# Output of a DFT surrogate for real and hypothetical materials (not first-principles results)

We ran ML-r²SCAN+rVV10 on the Pd(001)/BeO(10−10) (wurtzite type) interface (remark: this method failed a lab check) and found that its ideal work of separation is 0.93 J/m2.